Approximate values from a learned model for materials that may not exist (not first-principles results)

ML-r2SCAN+rVV10 run on melt-quenched amorphous Hf₀.₄₆Zr₀.₃₂Sc₀.₂₂Ox (remark: a learned potential made the glass) finished: ΔEf = -3.73 eV atom⁻¹